Estimates from a network trained on simulations for known or invented materials (not first-principles results).

(0001)-oriented rhombohedral Pd2CaAg surface [R-3m] by ML-r2SCAN → *OH adsorption energy ΔE from r2SCAN -1.23 eV
(10-14)-oriented rhombohedral GaAg4Ge2 surface [R-3m] by ML-RPBE → H adsorption energy (RPBE) 0.24 eV
(11-21)-oriented hexagonal Al3N surface [P6322] by ML-BEEF-vdW, on RPBE's structures → adsorption energy ΔE_H calculated with the BEEF-vdW functional -0.32 eV
(332)-oriented tetragonal Ti10NbBi5 surface [I422] by ML-r2SCAN → r2SCAN-calculated hydrogen adsorption energy ΔE_H -1.30 eV
(001)-oriented tetragonal TiMn2C surface [P42/mbc] by ML-RPBE → N adsorption energy (RPBE) -1.54 eV
(101)-oriented tetragonal ScPt surface [P4/mmm] by ML-BEEF-vdW, on RPBE's structures → BEEF-vdW-computed energy of adsorption for HCOO -2.94 eV
(510)-oriented monoclinic Sc3IrSi3 surface [C2/m] by ML-BEEF-vdW, on RPBE's structures → BEEF-vdW-computed energy of adsorption for CO -1.89 eV
Nb4C3 [C2/c], (100) surface by an ML model of the study of adsorption in HSE06+D4 (starting from r²SCAN+rVV10's structures) → HSE06-D4 Ead of H -1.09 eV
HfRu5Cu2 [P3], (0001) surface by ML-RPBE → H adsorption energy (RPBE) -0.19 eV
(001)-oriented orthorhombic CaSe surface [Cmcm] by ML-RPBE → H adsorption energy (RPBE) 1.66 eV
(001)-oriented tetragonal CaPdCuP2 surface [I-4m2] by an ML model of the study of adsorption in HSE06 (starting from r²SCAN's structures) → OH adsorption energy (HSE06) -1.19 eV
Pd4Au3Ge [R3], (10-11) surface by an ML model of the study of adsorption in HSE06+D4 (starting from r²SCAN's structures) → adsorption energy E_ads of OH calculated using HSE06 with the D4 dispersion correction 0.52 eV
(101)-oriented orthorhombic WSb surface [Pnma] by ML-RPBE → ΔE_ads(CO) at the RPBE level -1.55 eV
(10-12)-oriented trigonal PtPd3Ga2 surface [P-3m1] by an ML model of the study of adsorption in HSE06+D4 (starting from r²SCAN's structures) → HSE06-D4 Ead of H -0.69 eV
(12-1)-oriented monoclinic PdPtSi2 surface [P21/m] by an ML model of the study of adsorption in HSE06 (starting from r²SCAN's structures) → CO adsorption energy (HSE06) -0.73 eV
ScNbOs2 [P4/mmm], (110) surface by an ML model of the study of adsorption in HSE06+D4 (starting from r²SCAN's structures) → HSE06-D4 Ead of O -2.22 eV
(100)-oriented orthorhombic Y6RhTe2 surface [Pnma] by an ML model of the study of adsorption in HSE06 (starting from r²SCAN+rVV10's structures) → CO adsorption energy (HSE06) -2.94 eV
ScTlTe3 [R3m], (11-20) surface by an ML model of the study of adsorption in HSE06+D4 (starting from r²SCAN+rVV10's structures) → HSE06-D4 Ead of O 0.01 eV
(101)-oriented tetragonal Sc5Cu2Te5Au4 surface [P4/mmm] by ML-r2SCAN → r2SCAN-calculated carbon adsorption energy ΔE_C 3.24 eV
AcMg2Cu [Cmcm], (131) surface by an ML model of the study of adsorption in HSE06+D4 (starting from r²SCAN's structures) → HSE06-D4 Ead of Cl -2.80 eV
Ti2Se3 [Fddd], (012) surface by ML-RPBE → C adsorption energy (RPBE) 3.80 eV
(301)-oriented monoclinic Sc2HfNb3N6 surface [C2/m] by ML-r2SCAN → r2SCAN-calculated fluorine adsorption energy ΔE_F -2.38 eV
CdAl2SnAs4 [Cm], (001) surface by an ML model of the study of adsorption in HSE06+D4 (starting from r²SCAN+rVV10's structures) → HSE06-D4 Ead of H 0.06 eV
(001)-oriented orthorhombic CsNb3S8 surface [Pmmn] by ML-RPBE → C adsorption energy (RPBE) 4.30 eV
(10-14)-oriented hexagonal ScNiB3 surface [P-6m2] by ML-r2SCAN → r2SCAN-calculated hydrogen adsorption energy ΔE_H -0.98 eV
Ti3Te4 [P4/mmm], (100) surface by ML-RPBE → H adsorption energy (RPBE) -0.19 eV
(001)-oriented tetragonal Y2Pt7InP3 surface [I-4m2] by ML-RPBE → ΔE_ads(CH3) at the RPBE level 0.58 eV
(201)-oriented tetragonal Tc2CoB2 surface [P4/mbm] by ML-RPBE → H adsorption energy (RPBE) -0.53 eV
(102)-oriented tetragonal LaRhCO surface [P4/nmm] by ML-r2SCAN → r2SCAN-calculated sulfur adsorption energy ΔE_S -2.07 eV
(111)-oriented cubic Si3Au surface [Pm-3m] by ML-RPBE → H adsorption energy (RPBE) -0.24 eV
(201)-oriented monoclinic Y3Pd7Au2 surface [P2/m] by an ML model of the study of adsorption in HSE06 (starting from r²SCAN+rVV10's structures) → CO adsorption energy (HSE06) -1.51 eV
(10-1)-oriented monoclinic Sr2Pd6As surface [C2/m] by ML-r2SCAN → r2SCAN-calculated oxygen adsorption energy ΔE_O 0.16 eV